Predictions of a model fitted to DFT for known or invented materials (not simulated directly)

At the ML-r2SCAN level, Ag₂Ga₃In₃N₄Pt₈ (No. 25) shows a lowest plasma frequency ω_p of 1.59 eV. According to ML-r2SCAN, ZrAl2Ni2Sn (Cmcm) has a lowest plasma frequency ω_p of 2.77 eV.